Estimates for ideal, clean interfaces

[surrogate r2SCAN+rVV10] ScSe(100)/La4Ti3O12(10-14) interface (remark: this method failed a lab check: work of separation): work of separation = 1.2 J m⁻²
[surrogate r2SCAN+rVV10] Fd-3m Ti2C(111) on Im-3m V(100): work of separation = 4.8 J m⁻²
[surrogate r2SCAN+rVV10] TbMg(110)/FeNi3(100) interface: work of separation = 3.3 J m⁻²
[surrogate r2SCAN+rVV10] Mo(110)/tetragonal YSi2(001) interface: work of separation = 4 J m⁻²
[surrogate r2SCAN+rVV10] K2O(110)/SiC(100) (F-43m) interface: work of separation = 2.8 J m⁻²
[surrogate r2SCAN+rVV10] SrCu2O2(100)/NiF2(110) interface: work of separation = 0.9 J m⁻²
[surrogate r2SCAN+rVV10] TaNi3(001)/CaIr2P2(0001) interface (remark: this method failed a lab check: work of separation): work of separation = 3.2 J m⁻²
[surrogate r2SCAN+rVV10] ScSi(001)/Sm2O2S(0001) interface (remark: this method failed a lab check: work of separation): work of separation = 1.3 J m⁻²
[surrogate r2SCAN+rVV10] Fm-3m Pt(110) on F-43m LiAlGe(110) (remark: this method failed a lab check: work of separation): work of separation = 3.9 J m⁻²
[surrogate r2SCAN+rVV10] Na2PtO2(011)/BaBiO3(001) interface: work of separation = 1.1 J m⁻²
[surrogate r2SCAN+rVV10] Ru7B3(10-10)/V2C(010) interface: work of separation = 5.1 J m⁻²
[surrogate r2SCAN+rVV10] P-4m2 CdZnTe2(100) [zincblende (110)] on Cc Ga2Se3(010): work of separation = 0.3 J m⁻²
[surrogate r2SCAN+rVV10] P-3m1 TiSe2(0001) on P4/mmm Ba2Nb5O9(001): work of separation = 1.3 J m⁻²
[surrogate r2SCAN+rVV10] MgSc2S4(110)/Ta3N5(001) interface: work of separation = 1 J m⁻²
[surrogate r2SCAN+rVV10] Ir2P(111)/BaPd(010) interface: work of separation = 1.8 J m⁻²
[surrogate r2SCAN+rVV10] Ti2GaC(0001)/BaAg2(121) interface: work of separation = 2.2 J m⁻²
[surrogate r2SCAN+rVV10] bcc W(100)/YP(100) interface: work of separation = 2.8 J m⁻²
[surrogate r2SCAN+rVV10] Ag(100)/TaO2(110) interface: work of separation = 1.2 J m⁻²
[surrogate r2SCAN+rVV10] Fm-3m CoSi2(111) on Pm-3m MgAg(110): work of separation = 2.3 J m⁻²
[surrogate r2SCAN+rVV10] Pd(110)/AlGaN2(100) [wurtzite (11-20)] interface (remark: this method failed a lab check: work of separation): work of separation = 2.4 J m⁻²
[surrogate r2SCAN+rVV10] TmIn3(100)/PtAl(100) interface: work of separation = 2.4 J m⁻²
[surrogate r2SCAN+rVV10] NbP(001)/YOF(0001) interface (remark: this method failed a lab check: work of separation): work of separation = 1.1 J m⁻²
[surrogate r2SCAN+rVV10] V3Si(111)/GeSb2Te4(0001) interface (remark: this method failed a lab check: work of separation): work of separation = 2.7 J m⁻²
[surrogate r2SCAN+rVV10] V3B2(100)/LaYO3(001) interface (remark: this method failed a lab check: work of separation): work of separation = 2.1 J m⁻²